formula & space group & system & method & remark & result \\
\hline
chalcopyrite MgSnSb$_{2}$ & - & Mg-on-Sb antisite defect & ML-r2SCAN+rVV10 with HSE06 band edges & further charges may be stable & transition level above valence band (0/-1) 0.50 eV \\
K$_{2}$O–TeO$_{2}$ glass (80.2 mol% K$_{2}$O, 19.8 mol% TeO$_{2}$) & - & - & ML-r2SCAN & a learned potential made the glass & static dielectric constant 10.3 \\
ReSi$_{3}$Mo$_{2}$Se$_{2}$ & I4/mcm & - & ML-r2SCAN & - & energy of formation -0.35 eV/atom \\
La$_{2}$Y$_{6}$Hf$_{3}$Fe$_{27}$Pd & P1 & - & ML-r2SCAN & - & shear modulus 47.3 GPa \\
W & Pm$\bar{3}$n & Se at infinite dilution & ML-r2SCAN & - & heat of solution from its element 2.69 eV \\
Bi-II & - & Zn at infinite dilution & ML-r2SCAN+rVV10 & - & heat of solution from its element 0.61 eV \\
ordered Ba$_{0.5}$Ca$_{0.5}$O & P3$_{1}$21 & Cu interstitial & an ML model of the study of a defect (r2SCAN, against HSE06's band edges) & further charges may be stable & defect's formation energy in mid-gap, under the growth that favours it 1.72 eV \\
Sr$_{5}$O$_{3}$ & Cmcm & - & ML-r2SCAN & - & predicted band gap 0.00 eV \\
Ni$_{4}$AlCrTi$_{9}$O$_{25}$ & P2$_{1}$ & - & ML-r2SCAN & - & shear modulus 87 GPa \\
Ti$_{2}$O$_{3}$(01$\bar{1}$2)/Nb$_{4}$AlC$_{3}$(0001) junction & - & - & ML-r2SCAN+rVV10 & this method failed a lab check & work of separation 2.66 J/m² \\
amorphous SiO$_{2}$/HfO$_{2}$ with a mixed-oxide dipole layer (50% U, 50% Zr) & - & - & ML-r2SCAN & a learned potential made the glass; this method failed a lab check; the HfO2 is largely crystalline & threshold shift -0.174 V \\
Ge(100) covered by ZrRh$_{3}$ & - & - & ML-r2SCAN & - & interface energy 0.06 J/m² \\